Properties predicted by machine learning for possibly hypothetical materials

- La2Ni3AuAl4 (space group P-4m2): ML-r²SCAN ΔE_f -0.58 eV per atom
- F-43m ZnSe(100) on Fm-3m CeO2(111): ML-r2SCAN+rVV10 with HSE06 band edges valence band step from CeO2 to ZnSe 2.17 eV